Surrogate-model predictions

[ML-r²SCAN] Ag2GeSe2Te [Cmc21, no. 36], at 300 K: isotopically pure lattice thermal conductivity = 0.41 W/(m K)
[ML-r2SCAN+rVV10] Bi89Sb11 metallic glass (at.%) (remark: a learned potential made the glass): formation energy = 0.04 eV/atom
[ML-r²SCAN] film of V3Pt on N-terminated diamond(111): interface energy = 4.28 J/m²
[ML-r2SCAN+rVV10 with HSE06 band edges] YPd3(100)/ScAl3C3(0001) (remark: this method failed a lab check): electron barrier = 0.67 eV
[ML-r2SCAN+rVV10] monolayer SnS2/Ag(110) interface: unrelaxed work of separation = 0.93 J/m²
[ML-r²SCAN] Mn in Mo at 400 K: free energy of segregation to grain boundaries = -0.44 eV
[ML-r²SCAN] ZnCrN2 [Pna21]: formation energy = -0.40 eV/atom
[ML-r2SCAN+rVV10] FrHgRbSe [P1, no. 1]: bulk modulus = 13.7 GPa
[ML-r²SCAN] InLa2Y3 [Cmmm, no. 65] (remark: without LO-TO splitting): highest zone-center phonon = 147 cm-1
[ML-r²SCAN] Ru14Sb3Sn9Th8 [Im-3m, no. 229], (211) slab: work function = 3.73 eV
[ML-vdW-DF-cx] CuRbS3Te [Pbca, no. 61], (211) slab: ionization potential = 4.36 eV
[ML-r2SCAN with HSE06 band edges] film of HfAl3 on diamond(111) (remark: this method failed a lab check): electron barrier = 4.23 eV
[ML-r²SCAN] La2O6Pu [C2/m, no. 12], (201) slab: surface energy = 0.69 J/m2
[ML-r²SCAN] SrC6At [P-6m2]: resistivity at 300 K = 10.3 μΩ cm
[ML-r²SCAN] NTi2Zn2 [P-3m1, no. 164]: mean linear thermal expansion at 300 K = 10.6 ppm/K
[ML-r2SCAN+rVV10 with HSE06 band edges] monolayer WSi2N4 on ZrTe2 (remark: this method failed a lab check): electron barrier = 2.01 eV
[ML-RPBE] CEu2GaGe [P21/m, no. 11], (001) slab: adsorption energy of H by RPBE = -0.24 eV
[ML-r2SCAN on a learned potential's paths] SrSnO3 (strontium stannate) [Imma, no. 74], O vacancy diffusion, ion charge: -2, path: the easiest: migration barrier = 0.66 eV
[ML-r²SCAN] Bi3I2O4Rb [Amm2, no. 38]: estimated band gap = 2.36 eV
[an ML model of the study of adsorption in HSE06 (starting from r2SCAN's structures)] FePt2Be [P4/mmm], (101) surface: adsorption energy of S by HSE06 = -1.70 eV
[ML-HSE06 + spin-orbit coupling] In0.8125Ga0.1875As0.5625P0.4375/Al0.0625Ga0.9375As0.0625Sb0.9375 on InP(001) (remark: this method failed a lab check): hole barrier from the first layer into the second = -0.91 eV
[ML-r2SCAN+rVV10] amorphous Hf54Pd46 oxide (remark: a learned potential made the glass): Young's modulus = 112 GPa
[ML-r2SCAN+rVV10 with HSE06 band edges] Pd(111)/SnO2-terminated BaSnO3(001): electron barrier = 0.60 eV
[ML-r2SCAN with HSE06's shift] a-Ba16Si13Te50S21 (at.%) (remark: a learned potential made the glass; this method failed a lab check): estimated Tauc gap = 1.26 eV